Estimated by a model fitted to DFT

Imm2 Cu2GeTe3(121) on Pnma YScO3(110) was studied in ML-r2SCAN+rVV10 (remark: this method failed a lab check: work of separation), where its work of separation equals 0.9 J/m².

a rhombohedral RbNdS2(10-14)/trigonal MgBr2(0001) stack was studied in ML-r2SCAN+rVV10, where its work of separation equals 0.2 J/m².

a tetragonal Nb5Se4(110)/Pu2C3-type Y2C3(110) stack was studied in ML-r2SCAN+rVV10, where its work of separation equals 1.8 J/m².

Within ML-r2SCAN+rVV10, a hexagonal Dy(0001)/monoclinic Ta2O5(100) stack (remark: this method failed a lab check: work of separation) is found to have a work of separation of 2.6 J/m².

P63/mmc Ti2GaC(0001) on Fm-3m PbS(111) was studied in ML-r2SCAN+rVV10 (remark: this method failed a lab check: work of separation), where its work of separation equals 3.6 J/m².

I4/mmm TaNi2(001) on P4/nmm ThOTe(001) was studied in ML-r2SCAN+rVV10 (remark: this method failed a lab check: work of separation), where its work of separation equals 1.3 J/m².

a cubic CoSi2(110)/rhombohedral B6As(01-12) stack was studied in ML-r2SCAN+rVV10 (remark: this method failed a lab check: work of separation), where its work of separation equals 3.1 J/m².

a cubic GaAs(111)B/orthorhombic AgCuS(001) stack was studied in ML-r2SCAN+rVV10, where its work of separation equals 1.9 J/m².

a C15 LuIr2(100)/tetragonal BiOBr(001) stack was studied in ML-r2SCAN+rVV10 (remark: this method failed a lab check: work of separation), where its work of separation equals 0.7 J/m².

Within ML-r2SCAN+rVV10, an antiperovskite Ti3AlN(110)/cubic GeTe(110) stack (remark: this method failed a lab check: work of separation) is found to have a work of separation of 3.4 J/m².

Within ML-r2SCAN+rVV10, a film of W(110) on VN(001) (remark: this method has passed no lab check, and failed one on pairs that react) is found to have a work of separation of 2.9 J/m².

Within ML-r2SCAN+rVV10, a tetragonal Mo5Si3(100)/hexagonal LaZn5(11-21) stack is found to have a work of separation of 3.5 J/m².